Estimated by a model fitted to DFT

| compound | method | ideal work of separation [J/m2] |
|---|---|---|
| Fm-3m LuS(100) on I4/mcm Fe2B(001) | estimated r2SCAN+rVV10 | 3.12 |